## Pm-3m Ti3AlN(111) on Fm-3m LiF(100)
ML-r2SCAN+rVV10 results
remark: this method failed a lab check
work of separation: 0.5 J/m²

## MgGeP2(001)/BaO2(001)
ML-r2SCAN+rVV10 results
remark: this method failed a lab check
work of separation: 1.1 J/m²

## Fm-3m ScSb(100) on Pmn21 Cu2MgSiSe4(010)
ML-r2SCAN+rVV10 results
remark: this method failed a lab check
work of separation: 0.6 J/m²

## cubic CdSe(110)/tetragonal BaTiO3(110)
ML-r2SCAN+rVV10 results
remark: this method failed a lab check
work of separation: 0.8 J/m²

## Pm-3m ScPt(111) on Pnma LaAsTe(100)
ML-r2SCAN+rVV10 results
remark: this method failed a lab check
work of separation: 1.6 J/m²

## GeS(100)/CaNb2O4(011)
ML-r2SCAN+rVV10 results
remark: this method failed a lab check
work of separation: 1.0 J/m²

## hexagonal CdSe(0001)A/BaAl2O4(0001)
ML-r2SCAN+rVV10 results
remark: this method failed a lab check
work of separation: 1.0 J/m²

## Sc2Se3(001)/WSe2(0001)
ML-r2SCAN+rVV10 results
remark: this method failed a lab check
work of separation: 0.3 J/m²